Machine-learning estimates for possibly hypothetical materials

| crystal | symmetry | method | αV/3 at room temperature [ppm/K] |
|---|---|---|---|
| orthorhombic Ge23 K1 Ni10 | Fmmm, No. 69 | ML-r²SCAN | 15.5 |